Compound  Symmetry  Functional  Refractive index at 589 nm
YLuV2S6O2  P-1  ML-r²SCAN shifted to the HSE06 gap  3.17
AlInAgBiSe5  Cmc21  ML-r²SCAN+rVV10 shifted to the HSE06 gap  3.51
LaAlF6  R-3m  ML-r²SCAN shifted to the HSE06 gap  1.51
BaMgTe2  I-42d  ML-r²SCAN+rVV10 shifted to the HSE06 gap  2.62
Ce4US10  I4/m  ML-r²SCAN shifted to the HSE06 gap  3.74
TaMnInFeO6  Pc  ML-r²SCAN+U shifted to the HSE06 gap  2.28
C5H9N2O8Sm  C2221  ML-r²SCAN+rVV10 shifted to the HSE06 gap  1.61
Li2TeCl6  R-3  ML-r²SCAN shifted to the HSE06 gap+SOC  2.25